Surrogate-model predictions for real and hypothetical materials (not calculations)

* Zr15Al14.7Ta5.2O65.1 glass: ML-r2SCAN+rVV10 (remark: a learned potential made the glass) ΔEf -3.39 eV per atom